Calculated results with some random noise added

anatase (titanium dioxide), defect pair of an Y-for-Ti substitution and a Mg-for-Ti substitution by approximate HSE06 (remark: the host may rearrange around Mg_Ti–Y_Ti(0)) → binding energy (isolated defects minus complex) for neutral pair from neutral constituents 0.6 eV
HZO (HfZrO4) (space group Pc), defect pair of an Y-for-Zr substitution and an Y-for-Zr substitution, atomically ordered alloy by approximate HSE06 → binding energy (isolated defects minus complex) for (Y(Zr)-Y(Zr))⁰ from Y(Zr)⁰ + Y(Zr)⁰ 0.42 eV